Output of a DFT surrogate:

ordered CaSn2.5Ge0.5 (I4mm) / ML-r²SCAN / B_0: 43.2 GPa
NiGeAs2 (P-4m2) / ML-r²SCAN / B_0: 92 GPa